Machine-learning estimates, not calculations

| Formula | Theory | Remark | Work of separation [J/m²] |
|---|---|---|---|
| tetragonal Ba2HfS4 (001) with a tetragonal HfH2 (112) overlayer | estimated r2SCAN+rVV10 | this method failed a lab check: work of separation | 1.38 |
| hexagonal ZnO (10-10) with a wurtz-kesterite Ag2ZnSiS4 (010) overlayer | estimated r2SCAN+rVV10 | - | 0.71 |
| cubic PtP2 (100) with a tetragonal PdHg (101) overlayer | estimated r2SCAN+rVV10 | this method failed a lab check: work of separation | 1.93 |
| rhombohedral Ti5Al2C3 (0001) with a C15 YRh2 (111) overlayer | estimated r2SCAN+rVV10 | - | 3.82 |
| P63/m Nb3Se4(10-10) on P2/c ZnWO4(010) | estimated r2SCAN+rVV10 | this method failed a lab check: work of separation | 1.01 |
| bcc V (110) with a tetragonal Ti5Si4 (001) overlayer | estimated r2SCAN+rVV10 | - | 3.97 |
| rhombohedral AlF3 (01-12) with a trirutile MgTa2O6 (101) overlayer | estimated r2SCAN+rVV10 | - | 1.23 |
| Cr(110) on ThO2(111) (fluorite structure) | estimated r2SCAN+rVV10 | this method failed a lab check: a work of adhesion's change between two substrates | 1.75 |